# Surrogate-model predictions for real and hypothetical materials (not first-principles results)

Task: estimate the ML-r²SCAN+rVV10 result for ML GaS in contact with HfN(100).
Answer: rigid work of separation 1.9 J/m²